| Crystal | Space group | Functional | Remark | Estimated band gap [eV] |
|---|---|---|---|---|
| olivine-type NaErGeO4 | - | ML-r2SCAN | 4f levels left out | 4.40 |
| LiZn2AmO4 | Fm-3m | ML-r2SCAN | - | 0.14 |